* double perovskite Ba2InNbO6: ML-r²SCAN+rVV10 modulus of rigidity 90 GPa
* (PbO)0.889(In2O3)0.111 glass: ML-r²SCAN+rVV10 (remark: a learned potential made the glass) dens. 7.83 g/cm3
* Mg4CoAl2 [R-3m], (11-20) surface: ML-r2SCAN meta-GGA CO adsorption energy (r2SCAN) -1.61 eV
* intermetallic W3Nb [P2/m]: ML-PBEsol+SOC ρ(300 K) 5.3 μΩ-cm
* intermetallic Zr3Mo [C2/m], (100)-oriented surface: ML-r2SCAN meta-GGA workfunction 3.21 eV
* SrCuScSe3 (strontium copper scandium selenide) [Cmcm]: ML-r²SCAN+rVV10 conduction-band effective mass 0.75 m0
* Ge10H8CuN10 [P21/c]: ML-r²SCAN+rVV10 hole effective mass m_h* 6.5 m0
* Hf [P63/mmc], Cu in dilute solid solution: ML-r2SCAN meta-GGA solution energy relative to the elemental solute 0.66 eV